At the ML-r²SCAN level, tetragonal BaCu2V2O8 in I41/acd (temperature: 300 K) shows a frequency at 50% cumulative lattice thermal conductivity of 46.1 cm^-1.
At the ML-r²SCAN+U level, triclinic sodium metavanadate in P-1 (temperature: 300 K) shows a frequency at 50% cumulative lattice thermal conductivity of 71.0 cm^-1.
According to ML-r²SCAN, trigonal Sr3Ga3NbGe2O14 in P321 (temperature: 300 K) has a frequency at 50% cumulative lattice thermal conductivity of 52.1 cm^-1.
At the ML-r²SCAN+U+rVV10 level, tetragonal Ta4CoMo3O17 in P4/n (temperature: 300 K) shows a frequency at 50% cumulative lattice thermal conductivity of 62.1 cm^-1.
According to ML-r²SCAN, tetragonal CsKO in I4/mmm (temperature: 300 K) has a frequency at 50% cumulative lattice thermal conductivity of 44.8 cm^-1.
According to ML-r²SCAN+rVV10, monoclinic Ba9Pb4Se12I6Br8 in C2/c (temperature: 300 K) has a frequency at 50% cumulative lattice thermal conductivity of 22.3 cm^-1.
According to ML-r²SCAN, triclinic Sr2Mg3Zn3C8O24 in P-1 (temperature: 300 K) has a frequency at 50% cumulative lattice thermal conductivity of 64.6 cm^-1.
At the ML-r²SCAN level, orthorhombic LiZrAsNO6 in Pnma (temperature: 300 K) shows a frequency at 50% cumulative lattice thermal conductivity of 54.0 cm^-1.
At the ML-r²SCAN+rVV10 level, Zn4Te3S in Pmm2 (at 300 K) shows a frequency at 50% cumulative lattice thermal conductivity of 34.7 cm^-1.
At the ML-r²SCAN level, monoclinic Sr4Ca2Al2W3O18 in P21 (temperature: 300 K) shows a frequency at 50% cumulative lattice thermal conductivity of 55.1 cm^-1.
At the ML-r²SCAN level, double perovskite Sr2GdSbO6 (temperature: 300 K) shows a frequency at 50% cumulative lattice thermal conductivity of 56.7 cm^-1.
At the ML-r²SCAN level, orthorhombic MgZn2N2 in Pnnm (temperature: 300 K) shows a frequency at 50% cumulative lattice thermal conductivity of 68.6 cm^-1.
At the ML-r²SCAN level, Ti6O11(OH)2 in C2/m (at 300 K) shows a frequency at 50% cumulative lattice thermal conductivity of 68.8 cm^-1.
At the ML-r²SCAN+rVV10 level, monoclinic ordered Sn0.5Ge0.5Te2 in C2 (temperature: 300 K) shows a frequency at 50% cumulative lattice thermal conductivity of 24.6 cm^-1.
According to ML-r²SCAN, tetragonal In2WO6 in P42/mnm (temperature: 300 K) has a frequency at 50% cumulative lattice thermal conductivity of 65.7 cm^-1.
At the ML-r²SCAN level, Mg2Cd3Se5 in Cmc21 (at 300 K) shows a frequency at 50% cumulative lattice thermal conductivity of 25.6 cm^-1.